Estimates for ideal, clean interfaces

crystal, theory, remark, result
Ni₃Se₂ (10-11) covered by Mo₂B (211), surrogate r2SCAN+rVV10, -, separation work 2.96 J m-2
MgAl₂C₂ (0001) covered by Lu (10-10), surrogate r2SCAN+rVV10, this method failed a lab check: work of separation, separation work 2.22 J m-2
ZrCoBi (110) covered by Nb₃Te₄ (10-10), surrogate r2SCAN+rVV10, this method failed a lab check: work of separation, separation work 1.41 J m-2
Fm-3m Rb2PbCl6(111) on P63/mmc MoTe2(0001), surrogate r2SCAN+rVV10, -, separation work 0.29 J m-2
NbGa₃ (001) covered by Ba₃SnO (100), surrogate r2SCAN+rVV10, -, separation work 1.77 J m-2
Rb₂SnCl₆ (110) covered by Mo₃Si (100), surrogate r2SCAN+rVV10, this method failed a lab check: work of separation, separation work 1.17 J m-2
ZrTe (10-11) covered by LaPd₃ (111), surrogate r2SCAN+rVV10, -, separation work 2.35 J m-2
P63/mmc Sr(0001) on P21/c TaON(100), surrogate r2SCAN+rVV10, this method failed a lab check: work of separation, separation work 1.81 J m-2
YPt₂ (111) covered by hexagonal NbN (10-10), surrogate r2SCAN+rVV10, -, separation work 2.49 J m-2
Pnma LaYO3(110) on Pnnm FeAs2(001), surrogate r2SCAN+rVV10, -, separation work 1.5 J m-2
CdP₂ (100) covered by MoGe₂ (001), surrogate r2SCAN+rVV10, this method failed a lab check: work of separation, separation work 1.52 J m-2
Pm-3m ErMg(110) on P4/mbm RbAlF4(100), surrogate r2SCAN+rVV10, this method failed a lab check: work of separation, separation work 0.97 J m-2
CsAu (110) covered by Nb (110), surrogate r2SCAN+rVV10, this method failed a lab check: work of separation, separation work 1.46 J m-2
ScSi (001) covered by PrCd (100), surrogate r2SCAN+rVV10, -, separation work 1.87 J m-2
NaN₃ (01-12) covered by HfGe₂ (010), surrogate r2SCAN+rVV10, this method failed a lab check: work of separation, separation work 0.84 J m-2
Im-3m Cr(110) on Fm-3m Ag(111), surrogate r2SCAN+rVV10, -, separation work 2.93 J m-2
Cu(111) on MgB-ended MgB2(10−14) (aluminium diboride structure), surrogate r2SCAN+rVV10, "this method has passed no lab check, and failed one on pairs that react", ideal work of separation (W_sep) 2.58 J m-2
SnSe₂ (0001) covered by LiF (100), surrogate r2SCAN+rVV10, -, separation work 0.22 J m-2
cubic C (110) covered by MgS (100), surrogate r2SCAN+rVV10, -, separation work 0.69 J m-2
I-42d ZnCN2(110) on R-3m CdCl2(0001), surrogate r2SCAN+rVV10, -, separation work 0.22 J m-2
CaAgAs (10-10) covered by Cu₃Al (021), surrogate r2SCAN+rVV10, this method failed a lab check: work of separation, separation work 2.09 J m-2
Tl (0001)/Nb₂O₅ (111) (B-type pentoxide type) interface, surrogate r2SCAN+rVV10, this method failed a lab check: a work of adhesion's change between two substrates, ideal work of separation (W_sep) 0.51 J m-2
Ca (111)/Nb-terminated Nb₂AlC (0001) (211 MAX type) interface, surrogate r2SCAN+rVV10, "this method has passed no lab check, and failed one on pairs that react", ideal work of separation (W_sep) 2.31 J m-2
Al (100) covered by MoB (001), surrogate r2SCAN+rVV10, -, separation work 3.26 J m-2
SrRuO₃ (010) covered by NiSi₂ (110), surrogate r2SCAN+rVV10, -, separation work 2.53 J m-2